Approximate values from a learned model for materials that may not exist:

Calculations on CuH6C12F9 [R-3] with ML-r2SCAN+rVV10 yield an energy separation between the two highest valence bands of 0.150 eV.
Calculations on Ti2Ni2GaBi [I-42d] with ML-r2SCAN yield an energy separation between the two highest valence bands of 0.002 eV.
With ML-r2SCAN+rVV10, we obtain for Br2CeCl4Rb2 [I4/mmm] an energy separation between the two highest valence bands of 0.008 eV.
Calculations on BaBrHO [Pnma] with ML-r2SCAN yield an energy separation between the two highest valence bands of 0.000 eV.
Calculations on AsBa4Cl2Rh [P2/m] with ML-r2SCAN+rVV10 yield an energy separation between the two highest valence bands of 0.178 eV.
With ML-r2SCAN+rVV10, we obtain for ZrSnSiO6 [Pmna] an energy separation between the two highest valence bands of 0.022 eV.
Calculations on B5Br2H6O5 [P-1] with ML-r2SCAN+rVV10 yield an energy separation between the two highest valence bands of 0.091 eV.
With ML-r2SCAN, we obtain for Na2UO2Cl4 [C2/m] an energy separation between the two highest valence bands of 0.141 eV.
With ML-r2SCAN+rVV10, we obtain for C10H6ClNO2 [P-1] an energy separation between the two highest valence bands of 0.063 eV.
With ML-r2SCAN, we obtain for LuO9P3 [Cc] an energy separation between the two highest valence bands of 0.002 eV.
With ML-r2SCAN+rVV10, we obtain for Bi2O4Sr [R-3m] an energy separation between the two highest valence bands of 0.126 eV.
With ML-r2SCAN+rVV10, we obtain for K2MgSe4Zr [I-42m] an energy separation between the two highest valence bands of 0.033 eV.
With ML-r2SCAN, we obtain for Ag4CoF7 [C2/m] an energy separation between the two highest valence bands of 0.021 eV.
With ML-r2SCAN+rVV10, we obtain for C6H13Cl2NO [P2] an energy separation between the two highest valence bands of 0.001 eV.
With ML-r2SCAN, we obtain for CaMgAsF [P4/nmm] an energy separation between the two highest valence bands of 0.000 eV.
Calculations on Br6CFr4 [R-3c] with ML-r2SCAN+rVV10 yield an energy separation between the two highest valence bands of 0.001 eV.
With ML-r2SCAN+rVV10, we obtain for Cl4MgNa2 [I4/mmm] an energy separation between the two highest valence bands of 0.011 eV.
Calculations on GaSbS4 [R3] with ML-r2SCAN+rVV10 yield an energy separation between the two highest valence bands of 0.125 eV.
With ML-r2SCAN, we obtain for Ba4N4OSc2 [Cmce] an energy separation between the two highest valence bands of 0.000 eV.
With ML-r2SCAN+rVV10, we obtain for C5H12IN3O2 [P21] an energy separation between the two highest valence bands of 0.000 eV.
With ML-r2SCAN+rVV10, we obtain for CuS6Sn2U [R3] an energy separation between the two highest valence bands of 0.200 eV.
Calculations on B7Cs4Rh [F-43m] with ML-r2SCAN yield an energy separation between the two highest valence bands of 0.003 eV.
With ML-r2SCAN, we obtain for Ca3GaN3 [P6_3/m] an energy separation between the two highest valence bands of 0.006 eV.
Calculations on GeO3Sr2 [P6_3] with ML-r2SCAN yield an energy separation between the two highest valence bands of 0.038 eV.